Output of a DFT surrogate for possibly hypothetical materials

Q: What does ML-DFT-r2SCAN give for monoclinic Ca2Zr9CuSi3Sn3 [Cm, no. 8]?
A: The electrical resistivity at 300 K is 110 μΩ·cm.